Rough figures, taken from calculations and perturbed at random

Calculations on Ta migration by the interstitial mechanism in HfO2 (space group Pca21) (polar orthorhombic, charge +2, unpaired electrons: 1) with approximate r2SCAN (remark: r2SCAN's barrier changed by +0.33 eV from the smaller supercell to the larger, so it may not be converged in the cell's size) yield a migration barrier Em in the [0 0 1] direction of 2.48 eV.